Properties predicted by machine learning for real and hypothetical materials (not simulated directly)

orthorhombic HfTi2Ni24Sn3 (No. 44) by ML-PBEsol -> enthalpy of formation -0.3 eV atom⁻¹
tetragonal In2Ga6FeTe13 (No. 121) by ML-HSE06 -> enthalpy of formation -0.4 eV atom⁻¹
NaVTeO5 (P21/c) by ML-r2SCAN -> enthalpy of formation -2.0 eV atom⁻¹
orthorhombic V2FeAs2 (No. 71) by ML-r2SCAN -> enthalpy of formation -0.4 eV atom⁻¹